Estimates, from a fitted model

ML-estimated enthalpy of formation [eV/at.]
N₆Br₄O₂ 0.18
cubic Mg₂TiAl (Fm3̄m) -0.15
CsTi₁.₅W₀.₅O₆ -2.72
Rb6Mg2Nb3H25 -0.27
Na₇AsSe₆ -1.01
PtSn₁₂ -0.17
orthorhombic Sb₀.₁₅Bi₀.₈₅Co₃O₆ (Cmmm) -1.29
BaCS₃ -1.13